# Predictions of a model fitted to DFT (not calculations)

[ML-r2SCAN with hybrid band edges] Ti₀.₈Sr₀.₂O₁.₁N₀.₄₇ gate dielectric on GaN (remark: a learned potential made the glass; this method failed a lab check): CBM of Ti₀.₈Sr₀.₂O₁.₁N₀.₄₇ relative to GaN = 0.55 eV
[ML-r2SCAN with hybrid band edges] amorphous Ho0.8P0.2O1.7 on GaN (remark: a learned potential made the glass; this method failed a lab check; 4f levels left out): CBM of Ho₀.₈P₀.₂O₁.₇ relative to GaN = 2.26 eV
[ML-r2SCAN with hybrid band edges] Si₀.₆Mg₀.₄O₁.₆ gate dielectric on 4H-SiC (remark: a learned potential made the glass; this method failed a lab check): CBM of Si₀.₆Mg₀.₄O₁.₆ relative to 4H-SiC = 2.07 eV
[ML-r2SCAN with hybrid band edges] Mg₂B₂O₅ gate dielectric on 1L MoSe₂ (remark: a learned potential made the glass; this method failed a lab check): CBM of Mg₂B₂O₅ relative to MoSe₂ = 2.91 eV
[ML-r2SCAN with hybrid band edges] Zr₀.₇La₀.₃O₁.₁₃N₀.₄₈ gate dielectric on Ge (remark: a learned potential made the glass; this method failed a lab check): CBM of Zr₀.₇La₀.₃O₁.₁₃N₀.₄₈ relative to Ge = 1.77 eV
[ML-r2SCAN with hybrid band edges] Si₀.₇Sc₀.₃S₁.₈₅ gate dielectric on 4H-SiC (remark: a learned potential made the glass; this method failed a lab check): CBM of Si₀.₇Sc₀.₃S₁.₈₅ relative to 4H-SiC = 1.32 eV
[ML-r2SCAN with hybrid band edges] amorphous HfO2 on GaP (remark: a learned potential made the glass; this method failed a lab check): CBM of HfO₂ relative to GaP = 1.52 eV
[ML-r2SCAN with hybrid band edges] amorphous Ba0.7Ge0.3O1.3 on 4H-SiC (remark: a learned potential made the glass; this method failed a lab check): CBM of Ba₀.₇Ge₀.₃O₁.₃ relative to 4H-SiC = 0.15 eV
[ML-r2SCAN with hybrid band edges] Sr₀.₆La₀.₄O₀.₈₇N₀.₂₂ gate dielectric on GaN (remark: a learned potential made the glass; this method failed a lab check): CBM of Sr₀.₆La₀.₄O₀.₈₇N₀.₂₂ relative to GaN = 0.38 eV
[ML-r2SCAN with hybrid band edges] Si₀.₉Y₀.₁N₁.₃ gate dielectric on Ga₂AsSb (remark: a learned potential made the glass; this method failed a lab check): CBM of Si₀.₉Y₀.₁N₁.₃ relative to Ga₂AsSb = 2.28 eV
[ML-r2SCAN with hybrid band edges] La₀.₉Ru₀.₁O₀.₉₄N₀.₄ gate dielectric on GaN (remark: a learned potential made the glass; this method failed a lab check): CBM of La₀.₉Ru₀.₁O₀.₉₄N₀.₄ relative to GaN = 0.66 eV
[ML-r2SCAN with hybrid band edges] Ge₀.₇P₀.₃O₁.₃₁N₀.₅₆ gate dielectric on InP (remark: a learned potential made the glass; this method failed a lab check): CBM of Ge₀.₇P₀.₃O₁.₃₁N₀.₅₆ relative to InP = 2.25 eV
[ML-r2SCAN with hybrid band edges] amorphous Ga1O1.29N0.14 on InAs (remark: a learned potential made the glass; this method failed a lab check): CBM of Ga₁O₁.₂₉N₀.₁₄ relative to InAs = 1.21 eV
[ML-r2SCAN with hybrid band edges] Mg₀.₉Zn₀.₁O₁.₉ gate dielectric on 4H-SiC (remark: a learned potential made the glass; this method failed a lab check): CBM of Mg₀.₉Zn₀.₁O₁.₉ relative to 4H-SiC = 0.39 eV
[ML-r2SCAN with hybrid band edges] Sc₀.₇Ga₀.₃O₁.₀₉N₀.₂₇ gate dielectric on InAs (remark: a learned potential made the glass; this method failed a lab check): CBM of Sc₀.₇Ga₀.₃O₁.₀₉N₀.₂₇ relative to InAs = 2.77 eV
[ML-r2SCAN with hybrid band edges] Hf₀.₅Sc₀.₅O₁.₅N₀.₁₇ gate dielectric on InP (remark: a learned potential made the glass; this method failed a lab check): CBM of Hf₀.₅Sc₀.₅O₁.₅N₀.₁₇ relative to InP = 2.41 eV
[ML-r2SCAN with hybrid band edges] amorphous Al0.8La0.2O1.5 on InAs (remark: a learned potential made the glass; this method failed a lab check): CBM of Al₀.₈La₀.₂O₁.₅ relative to InAs = 3.67 eV
[ML-r2SCAN with hybrid band edges] amorphous Zr0.6Ge0.4O2 on GaN (remark: a learned potential made the glass; this method failed a lab check): CBM of Zr₀.₆Ge₀.₄O₂ relative to GaN = 1.58 eV
[ML-r2SCAN with hybrid band edges] LaYO₃ gate dielectric on 1L WSe₂ (remark: a learned potential made the glass; this method failed a lab check): CBM of LaYO₃ relative to WSe₂ = 2.98 eV
[ML-r2SCAN with hybrid band edges] Ti₀.₆In₀.₄O₁.₈ gate dielectric on 1L WS₂ (remark: a learned potential made the glass; this method failed a lab check): CBM of Ti₀.₆In₀.₄O₁.₈ relative to WS₂ = 0.27 eV
[ML-r2SCAN with hybrid band edges] Zr₀.₄Hf₀.₆O₂ gate dielectric on Si₃Ge (remark: a learned potential made the glass; this method failed a lab check): CBM of Hf₀.₆Zr₀.₄O₂ relative to Si₃Ge = 1.59 eV
[ML-r2SCAN with hybrid band edges] amorphous Pr0.9Mg0.1O1.45 on GaN (remark: a learned potential made the glass; this method failed a lab check; 4f levels left out): CBM of Pr₀.₉Mg₀.₁O₁.₄₅ relative to GaN = 1.43 eV
[ML-r2SCAN with hybrid band edges] Ti₀.₆Sc₀.₄O₁.₈ gate dielectric on 1L MoS₂ (remark: a learned potential made the glass; this method failed a lab check): CBM of Ti₀.₆Sc₀.₄O₁.₈ relative to MoS₂ = 1.09 eV
[ML-r2SCAN with hybrid band edges] Nb₀.₆Si₀.₄O₂.₃ gate dielectric on AlGaAs₂ (remark: a learned potential made the glass; this method failed a lab check): CBM of Nb₀.₆Si₀.₄O₂.₃ relative to AlGaAs₂ = 0.07 eV